Wherever a method is named below, the value is a machine-learned estimate of what it would give, not a calculation or measurement. Some random noise has been added.

The predicted relaxed work of separation (impurity left on the energetically preferred surface) for the W (110)/rock salt-structured TaN (110) stack with a sheet density of 1.3e15 S atoms per cm² between the layers (remark: this method has passed no lab check, and failed one on pairs that react), using ML-estimated r²SCAN+rVV10, is 3.1 J m⁻².
For a vacancy of Ge next to Ti on Ge's site in rutile GeO2 (P42/mnm), we find the ML-estimated HSE binding energy (positive if they attract) (between neutral defects) to be 0.2 eV.
Within the ML-estimated r²SCAN+rVV10 approximation, the relaxed separation work (lower of the values for leaving the impurity on the film or on the substrate) for CuPd (110) on Hf-terminated SrHfO3 (101) with P impurities at 7.5e14 cm⁻² where the two meet (remark: this method failed a lab check: a work of adhesion's change between two substrates) takes the value 0.9 J m⁻².
ML-estimated HSE | the Ag-B pair (Ag_Si–B_Ge) in zinc-blende SiGe (F-43m, ordered mixed crystal) | pairing energy (isolated defects minus complex) for neutral defects | 0.3 eV
The ML-estimated HSE prediction for the complex binding energy (neutral defects, energy released on pairing) of Se on O's site next to interstitial F in HfSiO4 (I41/amd) is about 0.8 eV.
Q: What is the ML-estimated r²SCAN energy of segregation (dopant at the optimal interface site minus dopant in the semiconductor) for a single Be atom replacing Ge at the interface of Ge (100) with an overlayer of Lu5Si3 (relaxed from COD 7222809) (remark: an idealized interface)? A: -1.1 eV.
Turning to the complex formed by an oxygen-on-sulfur substitution and a barium-on-zinc substitution in zinc-blende ZnS, the ML-estimated HSE pair binding energy (> 0 is attractive) for neutral defects amounts to 1.46 eV.
Note on the W_Ge–Nb_Ge center in zinc blende SiGe (ordered alloy structure): binding energy (positive if they attract) (between neutral defects) with ML-estimated HSE is 1.8 eV.
Going by ML-estimated r²SCAN, the relaxed separation work (lower of the values for leaving the impurity on the film or on the substrate) for LiTaO3 (11-20) covered first with S at a dose of 1.1e15 cm^-2 and then with Ni (001) (remark: not checked against measurements) should be 0.1 J m⁻².
Result for Te on a host lattice site where LaSi (FeB type) meets Ge (110) (remark: an idealized interface), ML-estimated r²SCAN level, segregation energy: about -2.9 eV.
Density functional theory with ML-estimated r²SCAN+rVV10 puts the work of adhesion (energy per area to part the interface into relaxed surfaces, leaving the impurity where the energy is lower) for Sn (100) bonded to ZrSiO4 (100) with 11.4 Cl atoms per square nanometre in between (remark: this method failed a lab check: a work of adhesion's change between two substrates) at about 0.3 J m⁻².
System: a pair made of O-site Se and the Li interstitial in Ga1 In1 O4 Zn1 (P2/m, ordered alloy phase); functional: ML-estimated HSE; binding energy (positive if they attract) (between neutral defects): about -0.45 eV.
We consider the W–Na complex (W_Si–Na_i) in silicon-I, for which the ML-estimated HSE binding energy (positive if they attract) (between neutral defects) is 1.30 eV.
